Machine-learning estimates, not calculations

## alpha-Al2O3 (R-3c), K_Al substitutional defect directly beside one H atom in an interstitial position
ML-predicted HSE06 results
stabilization energy of the pair in K_Al(-1) + H_i(+1) → K_Al–H_i(0): 1.41 eV

## α-GaN, single B atom replacing Ga and Si occupying one N site on neighbouring sites
ML-predicted HSE06 results
stabilization energy of the pair in B_Ga(0) + Si_N(+1) → B_Ga–Si_N(+1): 1.4 eV

## monoclinic HfO2, nearest-neighbor pair of silicon at an oxygen site and substitutional silver on the hafnium sublattice
ML-estimated HSE06 results
fixed-charge binding energy for Ag_Hf(-3) + Si_O(0) → Ag_Hf–Si_O(-3): 1.35 eV

## silicon, interstitial F next to interstitial N
surrogate HSE06 results
binding energy of the complex formed via F_i(+1) + N_i(-1) → F_i–N_i(0): 2.15 eV